Surrogate-model predictions

ML-HSE06 run on c-Si, defect pair of N on a lattice site and Fe at an interstitial site finished: Eb for neutral pair from neutral constituents (positive if bound) = 1.31 eV
estimated HSE06 run on antiferrodistortive TiSrO3, defect pair of a Mg atom occupying a Ti lattice site and an Y atom occupying a Sr lattice site finished: Eb for Mg_Ti^{0} + Y_Sr^{+} ⇌ (Mg_Ti–Y_Sr)^{+} (positive if bound) = 0.04 eV